ML-DFT (r2SCAN) predicts that the (201̄) facet of strontium peroxide (SrO₂) (space group C2/c, #15) has an ionization energy of 4.73 eV.
an ML model of a learned potential gives melt-quenched amorphous As₇Ge₂₈S₃₉Se₉Si₁₇ a density of 3.00 g/cm³.
ML-DFT (r2SCAN) gives YZrPd6 (space group P63/mmc) an energy of formation of -0.87 eV/atom.
ML-r2SCAN+rVV10 with HSE06 band edges gives Pmmn Cu3Al(100) on R-3m KTbS2(10-14), fit 3 (remark: this method failed a lab check; 4f levels left out) an electron barrier of 0.92 eV.
ML-DFT-PBEsol gives Fe24Ni8B2P13 (space group P3m1) a shear modulus of 103 GPa.
ML-HSE06 + spin-orbit coupling gives AlAs0.9375P0.0625/AlAs0.875P0.125 on InP(001) (remark: this method failed a lab check) a hole barrier from the first layer into the second of 0.02 eV.
ML-r2SCAN+rVV10 gives O₈S₄SeSn₁₃ (space group Cm, #8) an energy of formation of -0.99 eV/atom.
ML-DFT (r2SCAN) predicts that Mg₆Si₂Sr(201) surface (space group P4/mmm, #123) has a work function of 3.54 eV.
ML-DFT (r2SCAN) gives In₂O₆Zn₃(001) surface (space group I4/mmm, #139) an adsorption energy of CO by r2SCAN of -0.35 eV.
ML-r2SCAN+rVV10 predicts that the (110) facet of arsenic monoselenide (AsSe) (space group Fm3̄m, #225) has a work function of 4.65 eV.
ML-r2SCAN with HSE06's shift gives melt-quenched amorphous Zr₀.₃₆Na₀.₃₂Nb₀.₃₂O₁.₆₈ (remark: a learned potential made the glass; this method failed a lab check) a predicted Tauc gap of 4.53 eV.
ML-r2SCAN+rVV10 gives monolayer PdS2 on Ir(100) a unrelaxed work of separation of 2.69 J/m².
ML-DFT (r2SCAN) gives CaS₂Zn (space group Pmn2₁, #31) a hole mass of 0.96 m_e.
ML-DFT (r2SCAN) predicts that Fe₁₂Y (space group I4/mmm, #139) has a plasma frequency of 3.87 eV.
ML-DFT (r2SCAN) gives Mg in Ti at 700 K a free energy of segregation to grain boundaries of -0.17 eV.
ML-hybrid DFT (HSE06) gives sodium hexafluorohafnate (Na₂HfF₆) (space group P3̄m1, #164) a predicted band gap of 9.32 eV.